amorphous Si42Ca29P17B12 oxide | ML-r²SCAN (remark: a learned potential made the glass) | static dielectric constant ε0: 6.38
monoclinic Cu₂SiS₃(010)/orthorhombic YAlO₃(100) interface, fit 2 | ML-r2SCAN+rVV10 with HSE06 band edges | VBM of Cu₂SiS₃ relative to YAlO₃: 3.71 eV
Al₀.₅In₀.₅As/InP interface on a (001) GaAs substrate | ML-HSE06+SOC (remark: this method failed a lab check) | VBM of In₀.₅Al₀.₅As relative to InP: 0.20 eV
TlMnVCl6 (space group P312) | ML-r2SCAN+U+rVV10 | me*: 4.4 mₑ
Th(SeO₃)₂ (space group Pna2₁), neutral O-site vacancy (V_O), μ_O at the O-rich limit | ML-r²SCAN | defect formation energy: 2.72 eV
Cs₂TcSnF₅ (space group I4mm) | ML-HSE06 | estimated VBM–CBM gap: 2.46 eV
amorphous Al₀.₆₃B₀.₂Sr₀.₁₇O₁.₄₁₅ | ML-r2SCAN+rVV10 (remark: a learned potential made the glass) | mass density: 3.12 g/cm3
NbVCo (space group Ama2), (203) slab | ML-r²SCAN | work function: 4.11 eV
Ca₂TeF₂ (space group I4/mmm), antisite F on the Ca sublattice (F_Ca) | ML-DD-RSH-CAM (remark: further charges may be stable) | donor level (+1/0) above Ev: 0.26 eV
TiTe₂/single-layer WSi₂N₄ contact | ML-r2SCAN+rVV10 | unrelaxed W_sep: 0.28 J m-2
Pm-3m PrMg(100) on P2/c ScNbO4(010) | ML-r2SCAN+rVV10 with HSE06 band edges (remark: this method failed a lab check; 4f levels left out) | n-type Schottky barrier: 0.63 eV
cubic CaS(100) contacted by face-centered cubic Au(111) | ML-r2SCAN+rVV10 with HSE06 band edges (remark: this method failed a lab check) | n-type Schottky barrier: 1.53 eV
Rh₄Ir₃Cu (space group C2/m), (511̄) slab | ML-r²SCAN | surface energy per unit area: 2.25 J m-2
interface between Pt(111) and ZrSiO₄(101) | ML-r2SCAN+rVV10 with HSE06 band edges | n-type Schottky barrier: 4.09 eV
amorphous Ge₀.₃Te₀.₆₅Se₀.₀₅ | ML-r2SCAN+rVV10 (remark: a learned potential made the glass) | ΔEf: 0.05 eV per atom
Y(SeH)Se (space group Pmn21), (110) surface | ML-r²SCAN | ionization energy: 5.98 eV
Rh2IrPt9 (space group P4/mmm) | ML-r²SCAN | plasma energy ħω_p: 6.04 eV
PtTe₂/single-layer HfS₂ contact | ML-r2SCAN+rVV10 with HSE06 band edges (remark: this method failed a lab check) | n-type Schottky barrier: 0.25 eV
amorphous In76Si13Ga11 oxide | ML-r2SCAN+rVV10 (remark: a learned potential made the glass) | Young modulus: 103 GPa
monoclinic Sc₂Si₂O₇(110) contacted by B1 ThSe(100) | ML-r2SCAN+rVV10 with HSE06 band edges (remark: this method failed a lab check) | n-type Schottky barrier: 0.92 eV
Fm-3m InTe(100) on Fd-3m Ge(111) | ML-r2SCAN+rVV10 (remark: this method failed a lab check) | W_sep: 1.20 J m-2
interface between Au(001) and SrF₂(110) | ML-r2SCAN+rVV10 with HSE06 band edges | n-type Schottky barrier: 5.01 eV
La₃Hf₄Mg₉Pd₁₆ (space group P4/mmm) | ML-r²SCAN | enthalpy of formation: -0.72 eV per atom
Cmcm InBr(010) on Fd-3m Ge(111) | ML-r2SCAN+rVV10 (remark: this method failed a lab check) | W_sep: 0.76 J m-2
LaInO₃ (space group Pnma), substitutional Cr impurity at the In site (Cr_In) | ML-HSE06 (remark: further charges may be stable) | donor level (+1/0) above Ev: 1.39 eV
amorphous W₀.₄₇As₀.₂₄Te₀.₀₃Se₀.₂₆ | ML-r2SCAN+rVV10 (remark: a learned potential made the glass) | mass density: 10.46 g/cm3
Hg4P2Se3 (space group P2221) | ML-r2SCAN and r2SCAN+rVV10 | static relative permittivity: 22.6
interface between W(110) and RuB₂(110) | ML-r2SCAN+rVV10 (remark: this method failed a lab check) | W_sep: 5.14 J m-2
TlFe₂Te₃ (space group Cmcm) | ML-r²SCAN | shear modulus μ: 9.3 GPa
AlAsTe (space group P213), (201) surface | ML-r2SCAN+rVV10 | ionization energy: 5.07 eV
BaCrO₄ (space group I4₁/amd), (110) slab, from the bulk band edges | ML-HSE06 | ionization energy: 8.25 eV
ZnGaPS (space group Pmn2₁), Ga-site vacancy (V_Ga), in the growth regime where the defect forms most readily | ML-r2SCAN with HSE06 band edges (remark: further charges may be stable) | formation energy (EF = Eg/2): 2.55 eV